Surrogate-model predictions

Nitrogen interstitial migration in O3Y2 in Ia-3 (bixbyite, q = +1) was studied in surrogate HSE06, where its migration barrier equals 2.06 eV.

Cd migration by the vacancy mechanism in HfO2 in Pca21 (polar orthorhombic, on Hf's site, paired with a vacancy of Hf, charge -6) was studied in ML-r2SCAN, where its migration barrier equals 2.3 eV.

Within ML-predicted HSE06, Ba on B's site next to Na on B's site in BN in F-43m is found to have a binding energy (positive if they attract) (Fermi level at mid-gap) of 0.69 eV.

Within ML-HSE06, Hf on Zn's site next to Mg on Zn's site in zinc-blende ZnSe in F-43m is found to have a binding energy (positive if they attract) (Hf_Zn(0) + Mg_Zn(0) → Hf_Zn–Mg_Zn(0)) of 0.1 eV.